Machine-learning estimates, not calculations

ML-predicted r2SCAN+rVV10 gives cubic TaIr$_{3}$ (111) deposited on orthorhombic PbO (100) (remark: this method failed a lab check: work of separation) a work of separation of 1.1 J/m².
ML-predicted r2SCAN+rVV10 predicts that cubic YbHg (111) deposited on C49 ZrSi$_{2}$ (010) has a work of separation of 2.1 J/m².
ML-predicted r2SCAN+rVV10 predicts that P4/nmm LaOF(100) on Fd-3m ZnAl2S4(110) has a work of separation of 1.1 J/m².
ML-predicted r2SCAN+rVV10 gives B20 PdGa (110) deposited on tetragonal TiAl$_{3}$ (001) a work of separation of 3.3 J/m².
ML-predicted r2SCAN+rVV10 predicts that orthorhombic CaAg (111) deposited on cubic C (110) (remark: this method failed a lab check: work of separation) has a work of separation of 2.2 J/m².
ML-predicted r2SCAN+rVV10 predicts that C15 NdMg$_{2}$ (111) deposited on cubic BP (111)A (remark: this method failed a lab check: work of separation) has a work of separation of 3 J/m².
ML-predicted r2SCAN+rVV10 gives fluorite-type NiSi$_{2}$ (110) deposited on anti-ThCr2Si2-type Gd$_{2}$BiO$_{2}$ (103) a work of separation of 1.3 J/m².
ML-predicted r2SCAN+rVV10 gives L12 CuAu$_{3}$ (100) deposited on cubic MnO (100) (remark: this method failed a lab check: work of separation) a work of separation of 1.3 J/m².
ML-predicted r2SCAN+rVV10 gives I4/mmm HfH2(112) on P4/nmm BaHI(001) (remark: this method failed a lab check: work of separation) a work of separation of 0.4 J/m².
ML-predicted r2SCAN+rVV10 predicts that cubic FeCo (110) deposited on orthorhombic Ba$_{3}$P$_{4}$ (010) (remark: this method failed a lab check: work of separation) has a work of separation of 1.5 J/m².
ML-predicted r2SCAN+rVV10 predicts that fcc Rh (100) deposited on rhombohedral LaCuO$_{3}$ (11$\bar{2}$0) has a work of separation of 2.9 J/m².
ML-predicted r2SCAN+rVV10 gives C40 NbGe$_{2}$ (10$\bar{1}$0) deposited on bcc W (110) a work of separation of 4 J/m².
ML-predicted r2SCAN+rVV10 predicts that L12 CuAu$_{3}$ (100) deposited on hexagonal Zr$_{5}$Ge$_{3}$ (10$\bar{1}$0) has a work of separation of 3.8 J/m².
ML-predicted r2SCAN+rVV10 predicts that Os (0001)/Al-terminated γ-LiAlO2-structured LiAlO$_{2}$ (101) (remark: this method failed a lab check: a work of adhesion's change between two substrates) has a work of separation of 1.7 J/m².
ML-predicted r2SCAN+rVV10 predicts that C2/m CoGe(100) on P-62m TaN(10-11) has a work of separation of 2.8 J/m².
ML-predicted r2SCAN+rVV10 predicts that cubic NbO (110) deposited on δ-NbN (100) has a work of separation of 1.9 J/m².
ML-predicted r2SCAN+rVV10 gives hexagonal Zn (0001) deposited on cubic Cu$_{3}$Au (110) a work of separation of 2.5 J/m².
ML-predicted r2SCAN+rVV10 gives cubic FeCo (110) deposited on ilmenite-type CaSnO$_{3}$ (01$\bar{1}$2) (remark: this method failed a lab check: work of separation) a work of separation of 1.7 J/m².
ML-predicted r2SCAN+rVV10 predicts that tetragonal Ta$_{2}$Si (112) deposited on bcc Nb (100) has a work of separation of 4.3 J/m².
ML-predicted r2SCAN+rVV10 predicts that orthorhombic Sb$_{2}$S$_{3}$ (100) deposited on orthorhombic CaBr$_{2}$ (010) has a work of separation of 0.2 J/m².
ML-predicted r2SCAN+rVV10 predicts that bcc Ta (110) deposited on cubic Co$_{2}$MnGa (110) has a work of separation of 4.9 J/m².
ML-predicted r2SCAN+rVV10 gives cubic Ca (110) deposited on orthorhombic CrB (010) a work of separation of 2.3 J/m².
ML-predicted r2SCAN+rVV10 gives Ti (0001)/scheelite-structured HfGeO$_{4}$ (112) (remark: this method failed a lab check: a work of adhesion's change between two substrates) a work of separation of 3.9 J/m².
ML-predicted r2SCAN+rVV10 predicts that Be (0001)/orthorhombic perovskite-structured CaZrO$_{3}$ (001) (remark: this method failed a lab check: a work of adhesion's change between two substrates) has a work of separation of 1.2 J/m².